Please note that all values here are machine-learned estimates of the indicated method's results, not actual calculations or measurements. Some random noise has been added.

For a pair made of substitutional Se and Ru at an interstitial site in germanium (Ge), the binding energy (positive if they attract) (between neutral defects) expected from ML-estimated HSE is about 1.5 eV.
Density functional theory with ML-estimated r2SCAN+rVV10 puts the relaxed work of separation for LaInO₃(010) coated with Ag(111), with 10.3 atoms of O per square nanometre at the boundary (remark: this method failed a lab check: a work of adhesion's change between two substrates) at 1.7 J m⁻².
[ML-estimated r²SCAN] The interface segregation energy (referenced to the dopant inside the semiconductor, negative if the best interface site attracts it) for Al on a host lattice site sitting between the Zr₀.₆Tm₀.₄O₁.₅₄N₀.₁₇ film and the Si(001) surface (remark: an idealized interface; a learned potential made the glass) is -0.21 eV.
The short answer is that the ML-estimated r²SCAN impurity-modified work of separation for Tl(0001)/V-terminated VB₂(0001) with 0.86 ML of F between film and substrate (remark: not checked against measurements) is about 0.5 J m⁻².
The table lists the ML-estimated HSE pair binding energy (neutral defects, positive = bound) for V(O)–C(i) in rhombohedral LaAlO3 (R-3c, rhombohedral) as 6.28 eV.
We consider an overlayer of Y(0001) on tetragonal zirconia-structured ZrO₂(001) with 7.7 atoms of Ti per square nanometre at the buried interface (remark: this method failed a lab check: a work of adhesion's change between two substrates), for which the ML-estimated r2SCAN+rVV10 relaxed work of separation (cost per unit area of detaching the film, with the impurity on the more favourable face) is 2.33 J m⁻².
The ML-estimated HSE value of the E_b (energy released on pairing) for neutral defects for Co on Ge's site next to Zr on Si's site in zinc-blende SiGe (F-43m, an ordered alloy) is about 1.3 eV.
If ML-estimated HSE is used for a pair made of a copper interstitial and a tungsten interstitial in GaP, the resulting binding energy (positive if they attract) (between neutral defects) is 0.3 eV.
